Machine-learning estimates for materials that may not exist (not calculations):

- InAs$_{1-x}$Sb$_{x}$ (x = 0.1875)–Zn$_{x}$Cd$_{1-x}$Se (x = 0.1875) heterointerface, strained to InP (110): ML-HSE06 + SOC (remark: this method failed a lab check) electron barrier from the first layer into the second 0.1 eV
- InAs$_{1-x}$P$_{x}$ (x = 0.6875)–AlAs$_{1-x}$Sb$_{x}$ (x = 0.75) heterointerface, strained to In$_{0.75}$Al$_{0.25}$As (001): ML-HSE06 + SOC (remark: this method failed a lab check) electron barrier from the first layer into the second 0.9 eV
- In$_{0.5}$Ga$_{0.5}$As$_{0.625}$Sb$_{0.375}$–ZnTe heterointerface, strained to InAs (001): ML-HSE06 + SOC (remark: this method failed a lab check) electron barrier from the first layer into the second 1.2 eV
- Al$_{0.25}$Ga$_{0.75}$As$_{0.5625}$Sb$_{0.4375}$–Ga$_{x}$Al$_{1-x}$As (x = 0.875) heterointerface, strained to In$_{0.4375}$Al$_{0.5625}$P (110): ML-HSE06 + SOC (remark: this method failed a lab check) electron barrier from the first layer into the second 0.0 eV
- In0.125Al0.875N/Al0.8125Ga0.1875N on GaN(0001): ML-HSE06 + SOC (remark: this method failed a lab check) electron barrier from the first layer into the second 0.4 eV
- Zn$_{x}$Cd$_{1-x}$Se (x = 0.375)–In$_{0.1875}$Al$_{0.8125}$As$_{0.4375}$Sb$_{0.5625}$ heterointerface, strained to InP (001): ML-HSE06 + SOC (remark: this method failed a lab check) electron barrier from the first layer into the second 0.9 eV
- InP$_{1-x}$Sb$_{x}$ (x = 0.1875)–InAs heterointerface, strained to InP (001): ML-HSE06 + SOC (remark: this method failed a lab check) electron barrier from the first layer into the second -0.4 eV
- Si$_{1-x}$Ge$_{x}$ (x = 0.25)–Si$_{0.15625}$Ge$_{0.78125}$Sn$_{0.0625}$ heterointerface, strained to Si (110): ML-HSE06 + SOC (remark: this method failed a lab check) electron barrier from the first layer into the second -0.1 eV